Q: What does ML-r2SCAN give for NiGa on top of In2AsP(001)?
A: The interface energy is 0.86 J m-2.

Q: What does ML-r2SCAN give for AuCu on top of Ga2AsSb(001)?
A: The interface energy is 0.56 J m-2.

Q: What does ML-r2SCAN give for ScAu on top of InP(110)?
A: The interface energy is -0.32 J m-2.

Q: What does ML-r2SCAN give for NiAl on top of AlN(000-1)?
A: The interface energy is 2.14 J m-2.

Q: What does ML-r2SCAN give for VN on top of ZnO(10-10)?
A: The interface energy is 0.19 J m-2.

Task: estimate the ML-r2SCAN result for NiAs2 on top of β-Ga2O3(100).
Answer: interface energy 1.67 J m-2

Task: estimate the ML-r2SCAN result for NbAu2 on CdSe(000-1).
Answer: interface energy 0.86 J m-2

Task: estimate the ML-r2SCAN result for AuCu on top of 3C-SiC(001).
Answer: interface energy 1.25 J m-2

Q: What does ML-r2SCAN give for HfMo2 on top of SiGe(001)?
A: The interface energy is 0.27 J m-2.

Task: estimate the ML-r2SCAN result for Nb3Pt on c-BN(110).
Answer: interface energy 3.62 J m-2

Q: What does ML-r2SCAN give for TiSi on top of H-terminated diamond(001)?
A: The interface energy is 2.09 J m-2.

Task: estimate the ML-r2SCAN result for Ti5Ge3 on Ge(110).
Answer: interface energy 0.85 J m-2

Q: What does ML-r2SCAN give for Ni2B on GaAs(110)?
A: The interface energy is 1.30 J m-2.

Q: What does ML-r2SCAN give for TaAl3 on top of AlGaAs2(001)?
A: The interface energy is 1.17 J m-2.

Q: What does ML-r2SCAN give for HfPd3 on GaN(10-10)?
A: The interface energy is 1.50 J m-2.

Q: What does ML-r2SCAN give for Er5Ga3 on 6H-SiC(0001)?
A: The interface energy is 1.27 J m-2.